Machine-learning estimates, not calculations

ML-estimated HSE06 run on hexagonal La2O3, single Hf atom replacing La and an extra Be atom between lattice sites on neighbouring sites (remark: shallow levels aren't counted) finished: +1/-1 thermodynamic level (from VBM) = 4.9 eV
estimated HSE06 run on wurtzite BeO, As_O-Ti_Be complex (remark: shallow levels aren't counted) finished: transition level above valence band (+1/0) = 5.29 eV
ML-predicted HSE06 run on 2H-AlN, vacant N site adjacent to an interstitial Li atom (remark: shallow levels aren't counted) finished: transition level above valence band (-1/-2) = 5.51 eV
ML-HSE06 run on bulk 2H-MoS2, complex of N on the S site and Te replacing a S atom (remark: shallow levels aren't counted) finished: position of the 0/-1 level above the VBM = 0.27 eV
estimated HSE06 run on monoclinic Ga2O3, interstitial vanadium complexed with interstitial cobalt (remark: shallow levels aren't counted) finished: transition level above valence band (+4/+3) = 2.08 eV
ML-predicted HSE06 run on monoclinic HfO2, nearest-neighbor pair of niobium substituting for hafnium and substitutional niobium on the hafnium sublattice (remark: shallow levels aren't counted) finished: +2/+1 level relative to the VBM = 3.51 eV
ML-estimated HSE06 run on rhombohedral LaAlO3, nearest-neighbour pair of B on the La sublattice and Zn occupying one La site (remark: shallow levels aren't counted) finished: ε(-3/-4) − E_V = 5.13 eV
surrogate HSE06 run on cubic GaAs, Mo_Ga substitutional defect and the Si-on-As substitution on neighbouring sites (remark: shallow levels aren't counted) finished: transition level for +1/0 relative to the VBM = 0.55 eV
estimated HSE06 run on bixbyite In2O3 [Ia-3], vacancy of In next to interstitial Co (remark: shallow levels aren't counted) finished: location of ε(+2/+1) above the valence band edge = 1.06 eV
ML-HSE06 run on diamond cubic Si, Te on Si's site next to interstitial Fe (remark: shallow levels aren't counted) finished: (+2/+1) level measured from the valence band maximum = 0.56 eV
ML-predicted HSE06 run on rutile GeO2, complex of substitutional C on the O sublattice and a Sc atom occupying a Ge site (remark: shallow levels aren't counted) finished: -2/-3 charge-state transition energy above the VBM = 3.59 eV
surrogate HSE06 run on θ-Al2O3, La_Al-V_Al complex (remark: shallow levels aren't counted) finished: E(+2/+1) − E_VBM = 0.54 eV
surrogate HSE06 run on B4 ZnO, 1NN complex of the Si-on-Zn substitution with C on the O sublattice (remark: shallow levels aren't counted) finished: transition level for +1/0 relative to the VBM = 2.51 eV
surrogate HSE06 run on wurtzite GaN, As on Ga's site next to Fe on Ga's site (remark: shallow levels aren't counted) finished: transition level for +2/+1 relative to the VBM = 1.78 eV
estimated HSE06 run on magnesium monoxide [#225], nickel at the magnesium position adjacent to a vanadium interstitial (remark: shallow levels aren't counted) finished: transition level above valence band (+2/+1) = 3.61 eV
estimated HSE06 run on monoclinic ZrO2, Be_Zr-H_i pair (remark: shallow levels aren't counted) finished: +2/+1 ionization level above the VBM = 0.44 eV
surrogate HSE06 run on C [Fd-3m], nearest-neighbor pair of a N atom at an interstitial site and B substituting for C (remark: shallow levels aren't counted) finished: E(0/-1) − E_VBM = 3.06 eV
estimated HSE06 run on diamond-cubic Ge [Fd-3m], Au at a site normally held by Ge next to Zn occupying one Ge site (remark: shallow levels aren't counted) finished: transition level above valence band (0/-1) = 0.13 eV
ML-estimated HSE06 run on zinc-blende CdTe, As on Te's site next to Mg on Cd's site (remark: shallow levels aren't counted) finished: +1/-1 charge-state transition energy above the VBM = 0.25 eV
ML-HSE06 run on beta-Si3N4, Be_Si substitutional defect and the Mg_Si substitutional defect side by side (remark: shallow levels aren't counted) finished: thermodynamic -3/-4 level above the valence band = 3.06 eV
estimated HSE06 run on 4H-SiC [P63mc], interstitial C atom as a nearest neighbour of one Li atom in an interstitial position (remark: shallow levels aren't counted) finished: 0/-1 level, VBM-referenced = 2.01 eV
ML-predicted HSE06 run on anatase TiO2 [I41/amd], C substituting for O as a nearest neighbour of a single Mg atom replacing Ti (remark: shallow levels aren't counted) finished: +2/0 level relative to the VBM = 3.44 eV
surrogate HSE06 run on Hf0.5Zr0.5O2 in hafnia's polar orthorhombic form, with Hf and Zr in alternate (001) planes, complex of Hf replacing a Zr atom and a N interstitial (remark: shallow levels aren't counted) finished: ε(+2/+1) above the valence band maximum = 1.92 eV
ML-predicted HSE06 run on cuprite (Cu2O), nearest-neighbour pair of the La-on-Cu substitution and an interstitial Cr atom (remark: shallow levels aren't counted) finished: transition level above valence band (+1/0) = 1.59 eV